Surrogate-model predictions

Pm-3m HoTl(100) on I4mm Pb2ZrTiO6(110) [perovskite (100)] by ML-r2SCAN+rVV10 (remark: this method failed a lab check: work of separation) -> work of separation 3.11 J/m²
cubic HfIr3(111) covered by cubic Ir2P(100) by ML-r2SCAN+rVV10 -> work of separation 5.33 J/m²